Estimates for ideal, clean interfaces

Calculations on orthorhombic Ta3N5 (001) with a fcc Al (100) overlayer with ML-r²SCAN+rVV10 (remark: this method failed a lab check: work of separation) yield a work of separation of 1.6 J/m².

With ML-r²SCAN+rVV10, we obtain for WC-type MoP (10-10) with a tetragonal Nb3Si (100) overlayer a work of separation of 3.5 J/m².

Calculations on monoclinic TaSb2 (20-1) with a cubic DyH2 (111) overlayer with ML-r²SCAN+rVV10 yield a work of separation of 1.6 J/m².

With ML-r²SCAN+rVV10, we obtain for orthorhombic Cr3C2 (101) with a monoclinic Ta2Te3 (20-1) overlayer a work of separation of 1 J/m².

With ML-r²SCAN+rVV10, we obtain for hexagonal MoS2 (0001) with a tetragonal Ta5Si3 (211) overlayer (remark: this method failed a lab check: work of separation) a work of separation of 0.8 J/m².

Calculations on tetragonal La2O2Te (101) with an InSe (0001) [P63/mmc] overlayer with ML-r²SCAN+rVV10 yield a work of separation of 0.4 J/m².

Calculations on bcc V (110) with an antiperovskite Ti3AlN (110) overlayer with ML-r²SCAN+rVV10 yield a work of separation of 4.4 J/m².

With ML-r²SCAN+rVV10, we obtain for orthorhombic Li2PdO2 (011) with a bcc Li (100) overlayer (remark: this method failed a lab check: work of separation) a work of separation of 1.1 J/m².

With ML-r²SCAN+rVV10, we obtain for fcc Ag (111) with an orthorhombic BiTi8O7 (010) overlayer a work of separation of 1.3 J/m².

With ML-r²SCAN+rVV10, we obtain for rhombohedral PdCoO2 (01-15) with a tetragonal NbAs (001) overlayer a work of separation of 4 J/m².

Calculations on cubic MgAl2O4 (111) with a cubic Mg2Ge (111) overlayer with ML-r²SCAN+rVV10 yield a work of separation of 2.6 J/m².

With ML-r²SCAN+rVV10, we obtain for perovskite GdScO3 (001) with a cubic ZnAl2O4 (110) overlayer a work of separation of 3 J/m².

With ML-r²SCAN+rVV10, we obtain for trigonal HfSe2 (0001) with an orthorhombic KCuO2 (010) overlayer a work of separation of 0.3 J/m².

Calculations on R-3m GaGeTe(0001) on P-3m1 SrZn2P2(0001) with ML-r²SCAN+rVV10 yield a work of separation of 0.5 J/m².

With ML-r²SCAN+rVV10, we obtain for Td-WTe2 (001) with a monoclinic Co2Al9 (101) overlayer a work of separation of 1.1 J/m².

Calculations on P-3m1 Ti2O(0001) on Pna21 ZnCl2(110) with ML-r²SCAN+rVV10 (remark: this method failed a lab check: work of separation) yield a work of separation of 1.8 J/m².

Calculations on tetragonal LuVO4 (100) with a tetragonal HfO2 (101) overlayer with ML-r²SCAN+rVV10 yield a work of separation of 1.5 J/m².

With ML-r²SCAN+rVV10, we obtain for orthorhombic SrNbO3 (100) with a cubic LaPt2 (110) overlayer a work of separation of 2.4 J/m².

Calculations on C40 TaGe2 (10-10) with a bcc Nb (100) overlayer with ML-r²SCAN+rVV10 yield a work of separation of 4 J/m².

Calculations on tetragonal MnF2 (100) with a bcc W (110) overlayer with ML-r²SCAN+rVV10 (remark: this method failed a lab check: work of separation) yield a work of separation of 1.5 J/m².

Calculations on hexagonal WC (11-20) with a cubic Nb3Pt (110) overlayer with ML-r²SCAN+rVV10 yield a work of separation of 5.1 J/m².

Calculations on R-3m Pt2Te3(0001) on P63/mmc Ru(10-11) with ML-r²SCAN+rVV10 yield a work of separation of 2.2 J/m².

Calculations on CuAu (101) on TaN-terminated Ta2N (11−21) (ε-Fe2N structure) with ML-r²SCAN+rVV10 (remark: this method has passed no lab check, and failed one on pairs that react) yield a work of separation of 3.1 J/m².

Calculations on cubic TiRu (111) with a hexagonal Sc5Si3 (10-10) overlayer with ML-r²SCAN+rVV10 yield a work of separation of 4.3 J/m².

Calculations on perovskite CaSnO3 (010) with a tetragonal Ta2B (001) overlayer with ML-r²SCAN+rVV10 (remark: this method failed a lab check: work of separation) yield a work of separation of 4.1 J/m².

Calculations on WC-type ZrTe (10-11) with a monoclinic MoO2 (100) overlayer with ML-r²SCAN+rVV10 yield a work of separation of 2.8 J/m².

With ML-r²SCAN+rVV10, we obtain for hexagonal BaAg5 (11-21) with a fcc Cu (100) overlayer a work of separation of 2.2 J/m².

With ML-r²SCAN+rVV10, we obtain for TiSi2 (010) [Cmcm] with a cubic Nb3Al2C (100) overlayer a work of separation of 4 J/m².

Calculations on orthorhombic Sr2Sn (001) with a hexagonal MgTe (10-10) overlayer with ML-r²SCAN+rVV10 yield a work of separation of 0.8 J/m².

Calculations on orthorhombic YGe (001) with an orthorhombic Co2Si (101) overlayer with ML-r²SCAN+rVV10 yield a work of separation of 3 J/m².

With ML-r²SCAN+rVV10, we obtain for P2/c InTaO4(010) on Pnma Ca2Si(001) a work of separation of 1.8 J/m².

With ML-r²SCAN+rVV10, we obtain for K (110) on V2C (111) (ζ-Fe2N structure) (remark: this method has passed no lab check, and failed one on pairs that react) a work of separation of 1 J/m².